Neural-network predictions for known or invented materials

Within ML-r2SCAN+rVV10, the (110) surface of Mg2InAsTe2 (Cmc21) (from the bulk band edges) is found to have an E_vac − E_VBM of 5.71 eV.
A N atom occupying a P lattice site (NP) in zinc diphosphide (No. 96) (under the most favorable growth conditions for the defect) was studied in ML-r2SCAN with HSE06 band edges (remark: further charges may be stable), where its E_form (EF at midgap) equals 1.65 eV.